However they are worded, all statements below give machine-learned estimates of the named method's results, not calculations or measurements. Some random noise has been added.

We consider a single C atom replacing N directly beside S on the N sublattice in BN (F-43m), for which the estimated HSE06 defect binding energy (pair and separate parts all uncharged, positive means bound) is 4.7 eV.
With exchange and correlation described by estimated r2SCAN, the segregation energy (minimum dopant energy over interface sites minus its energy within the semiconductor) for the Zr interstitial at the interface of Pd2Si on Ge(111) (remark: an idealized interface) is -3.0 eV.
Here the binding energy (energy released when two neutral defects form a neutral pair) for an extra Ni atom between lattice sites taken up by the V_Mg defect in rock-salt MgO is given by estimated HSE06 as 7.9 eV.
The estimated r2SCAN+rVV10 data give the relaxed interfacial work of separation for the Au(001)-on-ScB2(10-11) (aluminium diboride structure) interface carrying F at 1.00 monolayer coverage (remark: this method has passed no lab check, and failed one on pairs that react) as 0.41 J/m2.
The estimated r2SCAN functional places the energy of segregation (dopant at the optimal interface site minus dopant in the semiconductor) for substitutional B on the Si site at the boundary between Si(111) and a film of Ni5Ga3 (remark: an idealized interface) at -0.18 eV.
Question: For Br on the O sublattice in the first coordination shell of Se at a site normally held by O in θ-Al2O3, what is the defect-pair binding energy (all species neutral, positive for attraction) in estimated HSE06? Answer: -2.24 eV.
For 4H-SiC containing interstitial Nb and interstitial Au as nearest neighbours (remark: all defects neutral), the defect-defect binding energy expected from estimated HSE06 is 2.8 eV.
As for a single Co interstitial immediately neighbouring P occupying one O site in HfZrO4 (Pc), the complex binding energy (sum of the two neutral formation energies minus that of the neutral pair) with estimated HSE06 comes out at 4.0 eV.
Estimated HSE06 puts the neutral-interstitial binding energy for a single Ta interstitial added to a vacancy with four Ge on neighbouring lattice sites in silicon at 2.7 eV.
The estimated r2SCAN+rVV10 result for the interfacial work of separation of the CuPd(110)/In2O3(110) (bixbyite structure) boundary decorated with 0.25 ML of N (remark: this method failed a lab check: a work of adhesion's change between two substrates) is about 1.36 J/m2.
For the Cr(110)/bixbyite-type Y2O3(110) junction incorporating 1.1e15 C atoms per square centimetre (remark: not checked against measurements), we find the estimated r2SCAN relaxed work of separation (impurity left on the energetically preferred surface) to be about 1.24 J/m2.
If you need the segregation energy (minimum dopant energy over interface sites minus its energy within the semiconductor) for WNi4 (relaxed from COD 1523560) on Si(110) with substitutional C at the interface (remark: an idealized interface), estimated r2SCAN gives -1.38 eV.
Turning to H on the Ge sublattice next to the Mg-on-Ge substitution in germanium, the estimated HSE06 pair binding strength (energy by which the neutral pair lies below its separate neutral constituents) amounts to 1.6 eV.
